Learned estimates of DFT results for possibly hypothetical materials:

Calculations on B2 O1 Si2 (space group R-3m) with ML-r2SCAN yield a predicted band gap of 0.21 eV.
With an ML model of the study of adsorption in HSE06+D4 (starting from r²SCAN's structures), we obtain for a (011)-oriented Al1 Cd5 Re1 surface (space group Immm) an adsorption energy of CO by HSE06+D4 of -1.78 eV.
Calculations on the (112) surface of HfVB4 (space group Immm) with ML-r²SCAN+rVV10 yield a work function of 4.47 eV.
Calculations on the (100) surface of ErO(OH) (space group P21/m) with ML-r2SCAN yield a surface energy of 0.65 J/m2.
Calculations on amorphous 48.7SnO$_2$·21.8In$_2$O$_3$·23.1ZrO$_2$·6.4Al$_2$O$_3$ with ML-r2SCAN (remark: a learned potential made the glass) yield a static dielectric constant of 15.9.
Calculations on Li2 O1 S2 Th1 (space group Cmc2$_1$) with ML-HSE06 yield a predicted band gap of 4.04 eV.
Calculations on Al1 Au1 Se4 Sr1 (space group P4/nbm) with ML-r²SCAN+rVV10 yield a mean electron mass of 0.43 m_e.
With ML-r2SCAN, we obtain for amorphous La82Mn10Sc8 (remark: a learned potential made the glass) a density of 6.01 g/cm³.
With ML-r²SCAN+rVV10, we obtain for the (100) surface of Na4Ac2ZnFe2I2O16 (space group P-1) an ionization energy of 4.82 eV.
Calculations on O4 Pb1 Ti1 (space group Cmmm) with ML-r2SCAN yield a hole mass of 1.59 m_e.
With ML-r²SCAN+U, we obtain for Ba2 O8 Ti3 (space group P2$_1$) a hole mass of 6.9 m_e.
Calculations on MoSi$_2$(101) covered by Ru(0001) with ML-r²SCAN+rVV10 (remark: this method failed a lab check) yield a work of separation of 4.70 J/m².